Estimates, from a fitted model

ML-estimated coefficient of thermal conductivity [W m⁻¹ K⁻¹]
TiO0.5S1.5 | 3.2
CsP3 | 1.7
P63mc Al0.44Ga0.56Sb | 11
Mg2Ge0.29Si0.71 | 4.0
Na6Zr2Se7 | 1.4
Ru0.8Ir0.2Se2 | 5.9
SrGa2GeO6 | 3.0
AgMo1.3Ge0.7S4 | 1.6